Values estimated by a neural network (not simulated directly):

crystal & space group & theory & bulk modulus B$_0$ [GPa] \\
\hline
Rh$_5$Y$_3$Si$_2$ & #127 & ML-r2SCAN & 151 \\
Bi$_2$SnP$_4$Se$_6$ & #141 & ML-r2SCAN+rVV10 & 32.7 \\
MoV$_2$Ta & #216 & ML-r2SCAN & 191 \\
Sn$_4$Li$_{15}$ & #220 & ML-r2SCAN & 26.5 \\
Ga$_4$Ba$_3$Ge$_4$ & #12 & ML-r2SCAN & 48.7 \\
Co$_3$Li$_{16}$Po$_2$As$_{10}$ & #8 & ML-r2SCAN & 38.1 \\
Cu$_2$Si & #189 & ML-r2SCAN+rVV10 & 155 \\
P$_6$H$_{13}$C$_3$NO$_3$ & #15 & ML-r2SCAN+U & 10.5 \\
Mg3Hg2Se5 & Imm2 & ML-r2SCAN & 49.1 \\
Co$_3$MoSb$_{12}$ & #148 & ML-r2SCAN+rVV10 & 93 \\
Ni$_5$Zn$_4$Ti$_3$Mg$_3$ & #166 & ML-r2SCAN & 116 \\
BiNa$_2$AsS$_4$ & #11 & ML-r2SCAN & 31.8 \\